ML-r2SCAN+rVV10 predicts that SrBiO$_3$(010) covered by SiO$_2$(001) (I$\bar{4}$2d), lattice match 2 (remark: this method failed a lab check) has a separation work of 2.35 J/m^2.

ML-r2SCAN+rVV10 gives NaCl(100) covered by MgCl$_2$(0001) (remark: this method failed a lab check) a separation work of 0.18 J/m^2.

ML-r2SCAN+rVV10 predicts that I41/a CaWO4(001) on Pnma Co2Si(101) (remark: this method failed a lab check) has a separation work of 1.21 J/m^2.

ML-r2SCAN+rVV10 gives Al$_4$C$_3$(0001) covered by InP(110) (remark: this method failed a lab check) a separation work of 0.49 J/m^2.

ML-r2SCAN+rVV10 gives TiTc(100) covered by Ni$_3$Si(100), lattice match 4 (remark: this method failed a lab check) a separation work of 5.39 J/m^2.

ML-r2SCAN+rVV10 gives X$_1$-Er$_2$SiO$_5$(100) covered by Ba$_3$SiO$_5$(001) (remark: this method failed a lab check) a separation work of 1.41 J/m^2.

ML-r2SCAN+rVV10 gives Fm-3m YP(100) on 6H SiC(10-10) (remark: this method failed a lab check) a separation work of 2.16 J/m^2.

ML-r2SCAN+rVV10 gives CaB$_2$O$_4$(001) covered by Nd$_2$O$_2$Te(103) (remark: this method failed a lab check) a separation work of 0.74 J/m^2.

ML-r2SCAN+rVV10 gives TmN(100) covered by CoS$_2$(100) (remark: this method failed a lab check) a separation work of 0.82 J/m^2.

ML-r2SCAN+rVV10 gives P4/nmm NdOBr(001) on F-43m GaAs(100), fit 2 (remark: this method failed a lab check) a separation work of 0.36 J/m^2.

ML-r2SCAN+rVV10 predicts that Cu$_2$HgGeS$_4$(001) covered by Sn(100) (remark: this method failed a lab check) has a separation work of 0.63 J/m^2.

ML-r2SCAN+rVV10 predicts that BaMgF$_4$(010) covered by hexagonal CdSe(0001)A, lattice match 2 (remark: this method failed a lab check) has a separation work of 0.37 J/m^2.

ML-r2SCAN+rVV10 gives hexagonal ZnS(10$\bar{1}$0) [4H polytype] covered by rhombohedral Al$_2$O$_3$(0001) (remark: this method failed a lab check) a separation work of 0.91 J/m^2.

ML-r2SCAN+rVV10 gives ZnSe$_2$(100) covered by SnS$_2$(0001) (remark: this method failed a lab check) a separation work of 0.26 J/m^2.

ML-r2SCAN+rVV10 predicts that SnO$_2$(100) covered by InPS$_4$(100) (remark: this method failed a lab check) has a separation work of 0.46 J/m^2.

ML-r2SCAN+rVV10 gives P-3m1 Ba3MgNb2O9(11-20) on Fm-3m CaS(100) (remark: this method failed a lab check) a separation work of 0.77 J/m^2.